Output of a DFT surrogate (not calculations).

SrMgZnTe$_2$ [No. 36] was studied in ML-r²SCAN and r²SCAN+rVV10, where its ε$_s$ equals 15.
Rb2TiSi3O9 [P63/m] was studied in ML-DFT-r2SCAN, where its ε$_s$ equals 10.
Within ML-DFT-r2SCAN, GdAsP$_4$ [No. 11] is found to have an ε$_s$ of 14.
Within ML-r²SCAN+U and HSE06, Cs$_2$CeBr$_6$ [No. 225] is found to have an ε$_s$ of 7.
Within ML-DFT-r2SCAN, Ca$_2$H$_3$I [No. 164] is found to have an ε$_s$ of 14.
Within ML-r²SCAN+U and HSE06, Tl2AgFeF6 [R-3] is found to have an ε$_s$ of 18.
Ag$_{47}$SbS$_{24}$ [No. 38] was studied in ML-r²SCAN and r²SCAN+rVV10, where its ε$_s$ equals 14.
InPSe2S2 [P-4] was studied in ML-r²SCAN+rVV10, where its ε$_s$ equals 9.
MnTa$_3$O$_8$ [No. 156] was studied in ML-r²SCANh, where its ε$_s$ equals 28.
Within ML-HSEsol, K2Si3AsP5 [C2/c] is found to have an ε$_s$ of 10.
Within ML-DFT-r2SCAN, Sr$_3$SbN [No. 221] is found to have an ε$_s$ of 31.
Within ML-PBE0, scheelite-type LiScF$_4$ is found to have an ε$_s$ of 10.
NaAsF6·H2Si [Imma] was studied in ML-DFT-r2SCAN, where its ε$_s$ equals 5.8.
Within ML-DFT-r2SCAN, Cs3NaLi2Ti3O9 [P-1] is found to have an ε$_s$ of 9.
LaAl$_2$P$_3$ [No. 9] was studied in ML-r²SCANh, where its ε$_s$ equals 17.
Within ML-r²SCAN and r²SCAN+rVV10, Cs$_2$NdDyP$_4$Se$_5$S$_5$ [No. 9] is found to have an ε$_s$ of 9.